Approximate values: calculated results with some random noise added.

Using approximate PBE0, we find that the trap level Et − Ev (0/-) for In_Hf-Ti_Hf in m-HfO2 is about 1.0 eV.
Property: trap level Et − Ev (+/0); system: C_B in h-BN; approximate PBE0 value: 3.59 eV.
For Va_Al in corundum (Al2O3) (remark: the host may rearrange around v_Al(+1); v_Al can rearrange into a lower defect), the trap level Et − Ev (+/0) at the approximate PBE0 level of theory is 1.2 eV.
For a system consisting of Va_N-Va_Si in sinoite (Si2N2O) (remark: v_N–v_Si(-1) can rearrange into a lower defect; v_N–v_Si can rearrange into a lower defect), the approximate PBE0 trap level Et − Ev (0/-) is about 2.6 eV.
Within approximate DFT-HSE06, the trap level Et − Ev (2+/+) for N_O in zircon (ZrSiO4) comes to 0.97 eV.
Modelling Al on Ge's site next to N on O's site in α-quartz GeO2 (P3121) with approximate PBE0, one finds that the trap level Et − Ev (0/-) is about 3.4 eV.
